Estimates, from a fitted model

Columns: ML-estimated formation enthalpy per atom [eV/atom]; ML-estimated bulk modulus B [GPa]; ML-estimated highest phonon frequency [meV]; ML-estimated polycrystalline Young's modulus [gigapascals]
Ir2As: -0.15 250 33.0 220
HoPt: -1.19 119 18.8 110
SPbSi4: -0.14 62 62.4 80
BeHF: -1.87 20.9 252 53
Ga2Mg2CaN4 [Cm]: -0.88 128 91.7 190
K2RbPdCl5: -1.74 14.1 40.5 19
La5S7 [C2/m]: -2.47 79 36.4 80
Mg3Sc: -0.10 46.7 34.0 68
CaPbO3: -1.99 130 73.2 140
Tb3Cs2I2Br9: -2.08 13.1 24.2 17
PrAlAg6O6: -1.35 94 82.2 62
Ba2Fe2PtO6: -2.09 107 84.2 100
LaFeSe3: -1.35 64 30.3 70
Co2CeGe: -0.55 108 32.9 120
Yb5P2 [P63cm]: -0.89 42.2 27.9 61
Dy0.4Ho0.6CoO3 [Pnma]: -2.63 200 86.0 250
Hf1.77Ti0.23O4: -3.74 184 98.4 250
Bi3Na7O8: -1.54 39.8 71.0 59
As4O7: -1.37 21.0 112 36
CuRb2I2Cl2: -1.38 16.0 30.9 16
Rb3AsO4: -1.96 33.9 101 33
CdHOF [P63mc]: -1.67 64 263 59
TeSb2S4: -0.20 19.0 44.2 30
Cl4Sn: -1.07 8.1 49.8 12